| Compound | Symmetry | Method | vib. free energy (100 K) [meV/atom] |
|---|---|---|---|
| Ti2GaSi | P4/mbm | ML-r2SCAN | 42.8 |
| SrLaY3Cr5Ga3O19 | C2/m | ML-r2SCAN+U | 66.0 |
| LiInMo2O8 | P21/c | ML-r2SCAN | 70.3 |
| Cr2BiF8 | Imm2 | ML-r2SCAN | 48.7 |
| Lu2GeO5 | C2/c | ML-r2SCAN | 63.2 |
| Bi2Hg2S3 | R-3m | ML-r2SCAN+rVV10 | 10.3 |
| Li3Lu7Nb8O32 | C2221 | ML-r2SCAN+U | 64.9 |
| Y2CuIrO6 | R-3 | ML-r2SCAN | 56.6 |